Values estimated by a neural network for possibly hypothetical materials (not first-principles results):

When tetragonal SrZn<sub>2</sub>GaSn (space group I4mm) is calculated with ML-r²SCAN, the elastic constant (C13) is 36 GPa.

We ran ML-r2SCAN+rVV10 on rhombohedral Y<sub>8</sub>Sn<sub>3</sub>SbTe<sub>4</sub> (space group R-3m) and found that its elastic constant (C13) is 42 GPa.